Estimated by a model fitted to DFT

Compound & Theory & Remark & W$_{sep}$ [J/m^2] \\
\hline
Sb$_{2}$Se$_{3}$(100)/CoAsS(120) & surrogate r2SCAN+rVV10 & - & 0.62 \\
Nb(110)/YPd$_{3}$(110) & surrogate r2SCAN+rVV10 & - & 3.95 \\
TiTe$_{2}$(0001)/La$_{4}$Ti$_{3}$O$_{12}$(0001) & surrogate r2SCAN+rVV10 & this method failed a lab check: work of separation & 0.35 \\
Fdd2 Sr3As4(110) on Fm-3m LiI(100) & surrogate r2SCAN+rVV10 & - & 0.46 \\
Fd-3m ScNi2(100) on Pbam Pb3O4(100) & surrogate r2SCAN+rVV10 & this method failed a lab check: work of separation & 3.85 \\
RuAl(110) on top of GaN(10$\bar{1}$0) (wurtzite structure) & surrogate r2SCAN+rVV10 & this method failed its lab check & 2.41 \\
Fd-3m HfMo2(111) on Fm-3m Al(111) & surrogate r2SCAN+rVV10 & - & 4.19 \\
CuZn(110) on top of CaTiO$_{3}$(001) (orthorhombic perovskite structure) & surrogate r2SCAN+rVV10 & this method failed a lab check: a work of adhesion's change between two substrates & 0.87 \\
CuAl(001)/LaSF(001) & surrogate r2SCAN+rVV10 & this method failed a lab check: work of separation & 1.14 \\
I-4 Cu2ZnGeTe4(001) on P4/nmm AgLaOS(001) & surrogate r2SCAN+rVV10 & - & 1.37 \\
I4/mcm Ta2Si(101) on R-3m RbTbS2(10-14) & surrogate r2SCAN+rVV10 & this method failed a lab check: work of separation & 1.39 \\
LaSn$_{3}$(100)/ScNi$_{2}$(100) & surrogate r2SCAN+rVV10 & - & 3.26 \\
Fm-3m Rh2P(111) on Pm-3m LaSn3(100) & surrogate r2SCAN+rVV10 & - & 2.52 \\
Ti(0001) on BeO(10−10) (wurtzite structure) & surrogate r2SCAN+rVV10 & this method failed a lab check: a work of adhesion's change between two substrates & 1.34 \\
P63/mmc Zr(10-10) on Fm-3m Rb2SnCl6(100) & surrogate r2SCAN+rVV10 & this method failed a lab check: work of separation & 0.63 \\
VNi$_{3}$(112)/BaF$_{2}$(111) & surrogate r2SCAN+rVV10 & this method failed a lab check: work of separation & 0.8 \\
Na$_{3}$OCl(100)/ThS$_{2}$(100) & surrogate r2SCAN+rVV10 & - & 0.59 \\
Na(110)/CdF$_{2}$(110) & surrogate r2SCAN+rVV10 & this method failed a lab check: work of separation & 1.6 \\
Mo(110) on OsB2(210) (ruthenium diboride structure) & surrogate r2SCAN+rVV10 & this method has passed no lab check, and failed one on pairs that react & 4.55 \\
Li(110) on top of BaF$_{2}$(110) (fluorite structure) & surrogate r2SCAN+rVV10 & this method failed a lab check: a work of adhesion's change between two substrates & 0.62 \\
Mg(0001) on top of Pd$_{2}$Si(11$\bar{2}$1) (Fe2P structure) & surrogate r2SCAN+rVV10 & this method has passed no lab check, and failed one on pairs that react & 2.28 \\
ScPt$_{3}$(111)/WSe$_{2}$(0001) & surrogate r2SCAN+rVV10 & this method failed a lab check: work of separation & 1.16 \\
Cu$_{3}$Sn(001)/HfW$_{2}$(100) & surrogate r2SCAN+rVV10 & - & 3.6 \\
NaF(100)/AcCl$_{3}$(10$\bar{1}$0) & surrogate r2SCAN+rVV10 & - & 0.17 \\
PtF$_{4}$(010)/NaBiO$_{3}$(0001) & surrogate r2SCAN+rVV10 & - & 0.72 \\
Nb(110) on Ni2B(101) (CuAl2 structure) & surrogate r2SCAN+rVV10 & this method has passed no lab check, and failed one on pairs that react & 4.61 \\
NdPt$_{2}$(111)/Tm(0001) & surrogate r2SCAN+rVV10 & - & 3.51 \\
Mo(110)/BaHfN$_{2}$(001) & surrogate r2SCAN+rVV10 & this method failed a lab check: work of separation & 0.89 \\
I4/m Nb5Se4(100) on P42/mnm MoO2(001) & surrogate r2SCAN+rVV10 & - & 0.58 \\
AgScO$_{2}$(01$\bar{1}$2)/MgO(100) & surrogate r2SCAN+rVV10 & - & 0.89 \\
TiN(100)/VIr$_{3}$(111) & surrogate r2SCAN+rVV10 & - & 2.54 \\
Fm-3m Rb2PbCl6(111) on R-3m BaSiF6(11-20) & surrogate r2SCAN+rVV10 & - & 0.32 \\